# Machine-learning estimates for possibly hypothetical materials (not calculations)

Q: What does ML-r2SCAN with HSE06 band edges give for a WC contact to ZnO (000-1) (remark: this method failed a lab check)?
A: The n-type barrier height is 0.02 eV.

Task: estimate the ML-DFT (r2SCAN) result for the Ba6Fe2Ag (10-10) surface (space group P-31m, No. 162).
Answer: E_vac − E_F 2.27 eV